# Predictions of a model fitted to DFT for real and hypothetical materials (not first-principles results)

Compound; Space group; Case; Theory; Heat of solution from its element [eV]
Ta; Im-3m; dilute Ge solute; ML-DFT-r2SCAN; -0.6
Pt; Fm-3m; dilute Co solute; ML-DFT-r2SCAN; -0.6